These calculated values have been blurred a little, so none is exact

Compound; Space group; System; Method; Remark; Result
wurtzite AlN; P63mc; S substituting for N with the N interstitial as its nearest neighbour; approximate HSE06; the host may rearrange around S_N–N_i(+2); +2/+1 thermodynamic level below the CBM 4.31 eV
wurtzite GaN; -; one S atom in place of a host N atom and Fe on the Ga sublattice side by side; approximate HSE06; -; defect-pair binding energy for Fe_Ga(0) + S_N(+1) → Fe_Ga–S_N(+1) 0.01 eV
monoclinic HfO2; -; vacancy of Hf next to interstitial Li; approximate HSE06; "the atom fills the vacancy; v_Hf(-4) may not be converged"; Fermi-level-dependent binding energy at mid-gap 3.66 eV
α-quartz SiO2; -; nearest-neighbour configuration of one O atom in an interstitial position and one S atom in place of a host O atom; approximate HSE06; -; binding energy (positive if they attract) (S_O(+1) + O_i(0) → S_O–O_i(+1)) 3.73 eV
cubic diamond (C); -; As-on-C substitution paired with a single Ge atom replacing C at nearest-neighbour distance; approximate HSE06; -; binding energy with the Fermi level at the valence band's top -1.91 eV
zinc-blende GaAs; -; nearest-neighbour pair of the B-on-Ga substitution and a single H interstitial; approximate HSE06; -; binding energy for all-neutral constituents 1.35 eV
ZnTe; F-43m; P on the Te site paired with a Te vacancy in charge state -1, zinc-blende; approximate r2SCAN; -; activation energy for migration (in all three dimensions) 2.54 eV
AlAs; F-43m; Sb in interstitial configuration carrying total charge -1, zinc-blende; approximate r2SCAN; In r2SCAN a form with the displaced host atom further from the guest, or the host further rearranged, lies up to 0.6 eV below the lowest compact form; migration enthalpy (in all three dimensions) 0.97 eV
θ-Al2O3; -; Mg in place of one Al atom beside Ga substituting for Al; approximate HSE06; -; binding energy (positive if they attract) (Ga_Al(0) + Mg_Al(0) → Ga_Al–Mg_Al(0)) -0.29 eV
monoclinic ZrO2; -; interstitial H atom as a nearest neighbour of substitutional Mg on the Zr site; approximate HSE06; -; binding energy for E_F pinned at mid-gap 0.88 eV
bulk 2H-MoS2; -; Cl on S's site next to Nb on Mo's site; approximate HSE06; -; binding energy of the complex formed via Cl_S(+1) + Nb_Mo(-1) → Cl_S–Nb_Mo(0) 0.76 eV
NiSi; Pnma; Mn_Ni + V_Ni complex, orthorhombic; approximate r2SCAN; -; kinetic barrier to long-range diffusion (in all three dimensions) 2.33 eV